ML estimates for possibly hypothetical materials

We ran ML-DFT-r2SCAN on Y5CoPdRu intermetallic [P-3] and found that its plasma frequency is 1.96 eV.